# Properties predicted by machine learning (not calculations)

* Ge56Si22S12Te10 glass: ML-r2SCAN meta-GGA (remark: a learned potential made the glass) total dielectric constant (electronic + ionic) 19.4
* As25Ge15Se60 glass: ML-r2SCAN meta-GGA (remark: a learned potential made the glass) total dielectric constant (electronic + ionic) 9.5
* amorphous Hf33Ta31Zr22La14 oxide: ML-r2SCAN meta-GGA (remark: a learned potential made the glass) total dielectric constant (electronic + ionic) 20.8
* 98HfO2-2Ta2O5 glass (mol%): ML-r2SCAN meta-GGA (remark: a learned potential made the glass) total dielectric constant (electronic + ionic) 19.4
* amorphous Ta60Si32Hf8 oxide: ML-r2SCAN meta-GGA (remark: a learned potential made the glass) total dielectric constant (electronic + ionic) 11.6
* Al0.33Zr0.32K0.3La0.05O0.709N0.434 glass: ML-r2SCAN meta-GGA (remark: a learned potential made the glass) total dielectric constant (electronic + ionic) 14.0
* Zr19Sb23Se58 glass: ML-r2SCAN meta-GGA (remark: a learned potential made the glass) total dielectric constant (electronic + ionic) 25.1
* Ge25Sb14As12Se49 glass: ML-r2SCAN meta-GGA (remark: a learned potential made the glass) total dielectric constant (electronic + ionic) 16.6